Estimated by a model fitted to DFT

ML-HSE06 gives a single Cr interstitial in the first coordination shell of the Hf_Al substitutional defect in wurtzite AlN a complex binding energy, Hf_Al(+1) + Cr_i(+3) → Hf_Al–Cr_i(+4) of -1.51 eV. estimated HSE06 gives the In_Ti-Sb_Ti pair in rutile TiO2 [P42/mnm] a binding energy (positive if they attract) (between neutral defects) of 2.8 eV.